These calculated values have been blurred a little, so none is exact

Task: estimate the approximate HSE06 result for Ge on Ga's site next to Mn on Ga's site in wurtzite GaN (P63mc).
Answer: +2/+1 level, VBM-referenced 0.4 eV

Task: estimate the approximate HSE06 result for a nearest-neighbor pair of W replacing a Hf atom and S substituting for O in monoclinic HfO2 (remark: a level of S_O–W_Hf may be missing).
Answer: transition level above valence band (+2/+1) 2.32 eV

Q: What does approximate HSE06 give for a nearest-neighbor pair of a H atom at an interstitial site and a H interstitial in cubic BN?
A: The neutral-state association energy is 3.54 eV.

Task: estimate the approximate HSE06 result for one N atom in place of a host O atom next to a single Ca atom replacing La in rhombohedral LaAlO3 (remark: the host may rearrange around Ca_La–N_O(0)).
Answer: neutral complex dissociation energy 1.17 eV